Properties predicted by machine learning for known or invented materials.

With ML-r2SCAN+rVV10 with HSE06 band edges, we obtain for cubic GaAs (111)B with a trigonal CaMg<sub>2</sub>N<sub>2</sub> (10-11) overlayer, lattice match 2 a VBO (film relative to the substrate) of -0.59 eV.

With ML-r2SCAN+rVV10 with HSE06 band edges, we obtain for orthorhombic YBO<sub>3</sub> (100) with an orthorhombic GaO<sub>2</sub>H (100) overlayer a VBO (film relative to the substrate) of -0.79 eV.

Calculations on t-ZrO<sub>2</sub> (100) with a tetragonal TeO<sub>2</sub> (101) overlayer with ML-r2SCAN+rVV10 with HSE06 band edges yield a VBO (film relative to the substrate) of 0.54 eV.

Calculations on orthorhombic ScAlN<sub>2</sub> (010) [wurtzite (10-10)] with a monoclinic Gd<sub>3</sub>BiO<sub>3</sub> (100) overlayer with ML-r2SCAN+rVV10 with HSE06 band edges (remark: 4f levels left out) yield a VBO (film relative to the substrate) of 3.06 eV.

With ML-r2SCAN+rVV10 with HSE06 band edges, we obtain for tetragonal SnO<sub>2</sub> (101) with an orthorhombic YCuS<sub>2</sub> (100) overlayer a VBO (film relative to the substrate) of 2.44 eV.

With ML-r2SCAN+rVV10 with HSE06 band edges, we obtain for vacancy-ordered double perovskite Cs<sub>2</sub>ZrCl<sub>6</sub> (111) with a tetragonal CuInSe<sub>2</sub> (110) overlayer, lattice match 2 a VBO (film relative to the substrate) of 2.90 eV.

Calculations on tetragonal InGaAs<sub>2</sub> (001) [zincblende (100)] with a triclinic Nb<sub>2</sub>Se<sub>9</sub> (010) overlayer with ML-r2SCAN+rVV10 with HSE06 band edges yield a VBO (film relative to the substrate) of -0.44 eV.

With ML-r2SCAN+rVV10 with HSE06 band edges, we obtain for orthorhombic Na<sub>2</sub>PtO<sub>2</sub> (010) with an orthorhombic Rh<sub>2</sub>S<sub>3</sub> (010) overlayer a VBO (film relative to the substrate) of 0.23 eV.

Calculations on P-43m Cu3TaTe4(100) on R-3m CdCl2(0001) with ML-r2SCAN+rVV10 with HSE06 band edges yield a VBO (film relative to the substrate) of 4.26 eV.

Calculations on cubic GaP (110) with a trigonal MgBr<sub>2</sub> (0001) overlayer with ML-r2SCAN+rVV10 with HSE06 band edges yield a VBO (film relative to the substrate) of -2.25 eV.

Calculations on cubic KMgF<sub>3</sub> (100) with a hexagonal CdS (11-20) overlayer with ML-r2SCAN+rVV10 with HSE06 band edges yield a VBO (film relative to the substrate) of 3.49 eV.

With ML-r2SCAN+rVV10 with HSE06 band edges, we obtain for orthorhombic Ca<sub>2</sub>Ge (001) with a hexagonal PbI<sub>2</sub> (0001) [4H polytype] overlayer a VBO (film relative to the substrate) of -2.41 eV.